Machine-learning estimates, not calculations

compound, case, method, remark, (−4/−3) CTL above the VBM [eV]
monoclinic hafnium oxide, complex formed by substitutional copper on the hafnium site and interstitial fluorine, ML-HSE06 hybrid DFT, shallow levels aren't counted, 3.47